# A fitted model's guesses for materials that may not exist

When hexagonal Ta5N6(0001) grown on cubic CaSe(100) is calculated with ML-r²SCAN+rVV10 (remark: this method failed a lab check), the work of separation (WoS) is 1.2 J/m^2.
When a (1-11)-oriented Ba9Sr2CaO12 surface (P-1, No. 2) is calculated with ML-DFT-r2SCAN, the ionization energy is 3.2 eV.
When Hf2Zr4In3P3 (Amm2, No. 38) is calculated with ML-DFT-r2SCAN, the average linear thermal expansivity at T = 300 K is 9 ppm/K.
When GaAs0.4375P0.5625/InAs0.25P0.75 grown on In0.125Ga0.875As(001) is calculated with ML-HSE06+SOC (remark: this method failed a lab check), the valence band discontinuity ΔEv (positive if higher in GaAs0.4375P0.5625) is 0.0 eV.
When In0.375Al0.625As0.375Sb0.625/GaAs grown on Zn0.8125Mg0.1875Se(110) is calculated with ML-HSE06+SOC (remark: this method failed a lab check), the conduction band discontinuity ΔEc (positive if higher in GaAs) is -0.1 eV.
We ran ML-DFT-r2SCAN on Ca2MgGeS4 (P3m1, No. 156) and found that its clamped-ion permittivity ε∞ computed with the r2SCAN functional is 6.5.
We ran ML-r²SCAN with HSE06 band edges on substitutional aluminum on the magnesium site (AlMg) in MgWO4 (P2/c, No. 13) (remark: further charges may be stable) and found that its transition level ε(0/+) measured from the VBM is 4.1 eV.
We ran ML-DFT-r2SCAN on a dilute Ti solute in In (I4/mmm) and found that its solution energy E_sol (elemental solute reference) is 0.3 eV.
When a (0001)-oriented Li3YSe3 surface (R-3, No. 148) (from the bulk band edges) is calculated with ML-DFT-r2SCAN, the ionization energy is 4.8 eV.
We ran ML-r²SCAN+rVV10 on grossite CaAl4O7(110) grown on hexagonal Co(10-11) (remark: this method failed a lab check) and found that its work of separation (WoS) is 2.0 J/m^2.
When GdBi2Pd (Fm-3m, No. 225) is calculated with ML-DFT-r2SCAN, the electrical resistivity at 300 K is 54 micro-ohm cm.
We ran ML-r²SCAN+rVV10 on Ba2InVO6 (P4mm) and found that its predicted E_gap is 1.7 eV.